Machine-learning estimates, not calculations

| Crystal | Symmetry | System | Functional | Result |
|---|---|---|---|---|
| GaN | - | diffusing F interstitials with charge +1, wurtzite | surrogate r2SCAN | hopping barrier for long-range diffusion 1.73 eV |
| ZnTe | - | 0 state of the Hf interstitial, zinc-blende | surrogate HSE06 | rate-limiting migration barrier 1.44 eV |
| C | Fd-3m | migration of interstitial Mo, diamond-cubic, charge +2 | estimated r2SCAN | hopping barrier for long-range diffusion 3.41 eV |
| monoclinic HfO2 | - | Al atom at an interstitial site in charge state +1 | ML-predicted HSE06 | hopping barrier for long-range diffusion 2.63 eV |
| AlAs | - | C substituting As and migrating via a As vacancy with charge -2, zinc-blende | ML-predicted r2SCAN | migration energy 2.56 eV |
| SiC | P63mc | migration of interstitial molybdenum, 4H, charge +2 | ML-r2SCAN | migration barrier 2.98 eV |
| NiSi2 | Fm-3m | Mn migration by the vacancy mechanism, fluorite-type, on Si's site, paired with a vacancy of Si | ML-predicted r2SCAN | rate-limiting migration barrier 2.04 eV |
| CdTe | F-43m | vanadium migration by the interstitial mechanism, zinc-blende, charge 0 | surrogate DFT-HSE06 | migration barrier 0.77 eV |
| fluorite CaF2 | - | Mo_Ca + V_Ca complex in charge state -2 | surrogate r2SCAN | long-range migration barrier 2.16 eV |
| WSe2 | - | Cr interstitial carrying total charge +2, bulk 2H | ML-HSE06 | migration barrier 1.02 eV |
| orthorhombic Si2N2O | - | mobile interstitial Ga carrying total charge 0 | surrogate HSE06 | energy barrier for diffusion (excluding formation) 0.65 eV |
| ZnSe | F-43m | F_Se bound to a nearest-neighbour Se vacancy [+1], zinc-blende | ML-estimated r2SCAN | energy barrier for diffusion (excluding formation) 2.2 eV |
| TiO2 | P42/mnm | migration of interstitial Ni, rutile, charge 0 | surrogate r2SCAN | rate-limiting migration barrier 0.56 eV |
| ZrO2 | P42/nmc | Nb migration by the vacancy mechanism, tetragonal, on Zr's site, paired with a vacancy of Zr, charge -3 | ML-estimated HSE06 | activation energy for migration 3.31 eV |
| HfSiO4 | - | 0 state of Ar_i, zircon-type | ML-estimated HSE06 | migration energy 0.17 eV |
| Y2O3 | - | W_i carrying total charge 0, bixbyite | estimated r2SCAN | energy barrier for diffusion (excluding formation) 1.86 eV |
| rutile germanium oxide | - | vanadium hopping between interstitial positions, +5 charge state | ML-HSE06 hybrid DFT | migration barrier 0.84 eV |
| InP | F-43m | +3 state of Cl on P moving with a neighbouring V_P, zinc-blende | ML-predicted r2SCAN | energy barrier for diffusion (excluding formation) 2.22 eV |
| ZrSiO4 | I41/amd | S on O moving with a neighbouring V_O carrying total charge 0, zircon-type | ML-r2SCAN | migration barrier 3.97 eV |
| ZnO | P63mc | Sr migration by the interstitial mechanism, wurtzite, charge +2 | ML-HSE06 | long-range migration barrier 0.72 eV |
| MoS2 | - | interstitially diffusing P carrying total charge +3, bulk 2H | surrogate r2SCAN | diffusion barrier 1.13 eV |
| TaC | Fm-3m | Sc_Ta with a neighbouring V_Ta, rock-salt | ML-estimated r2SCAN | migration energy 4.78 eV |
| rutile SnO2 | - | Sb_int in charge state +1 | ML-r2SCAN | activation energy for migration 0.84 eV |
| Si3N4 | - | interstitial B in charge state 0, β-phase | estimated r2SCAN | migration barrier 1.04 eV |
| In2O3 | Ia-3 | Re substituting In and migrating via a In vacancy in the -1 charge state, bixbyite | surrogate r2SCAN | activation energy for migration 3.2 eV |
| YOF | R-3m | Br interstitial carrying total charge -1, rhombohedral | surrogate r2SCAN | rate-limiting migration barrier 1.49 eV |
| hexagonal La2O3 | - | interstitial Si atom [+2] | estimated r2SCAN | activation energy for migration 1.62 eV |
| TiSi2 | - | Ni(Si) diffusing via V(Si), C54 | ML-predicted r2SCAN | migration enthalpy 1.17 eV |
| Ga2O3 | - | diffusing Fe interstitials in charge state 0, β-phase | estimated r2SCAN | hopping barrier for long-range diffusion 0.18 eV |
| germanium | - | interstitial Ni with charge +2 | ML-r2SCAN | migration barrier 0.46 eV |
| SiGe | F-43m | interstitial Cr atoms [0], ordered zinc-blende | surrogate r2SCAN | migration enthalpy 0.72 eV |
| BeO | - | interstitially diffusing Ga with charge +1, wurtzite | estimated HSE06 | diffusion barrier 0.86 eV |